A fitted model's guesses for real and hypothetical materials (not simulated directly).

With ML-r²SCAN+rVV10, we obtain for tetragonal LiBaNbTe4 (I-4, no. 82) an average electron effective mass of 1.0 m0.